Estimates, from a fitted model

Columns: ML-estimated fundamental band gap [eV]; ML-estimated shear modulus [GPa]; ML-estimated hardness [GPa]; ML-estimated θ_D [K]; ML-estimated volume per atom [Å³]
Sn0.24Ge0.76Se is 0.99 16.5 1.14 210 24
LiMgP0.91V0.09O4 is 4.47 61 7.1 690 10.2
Tl3In3Sn2Se8 is 1.26 14.3 1.04 160 28
ZnEr2Se4 is 1.89 25.5 2.80 220 26
ZrCd3Br6Se2 [P21/c] is 2.49 10.8 0.84 150 29
Cs2P2SnSe9 [P21] is 1.94 8.0 1.25 140 32
Zr0.84Ti0.16S2.92 is 1.71 26.0 3.29 300 20
rubidium hexabromoplatinate is 1.81 7.0 0.85 120 32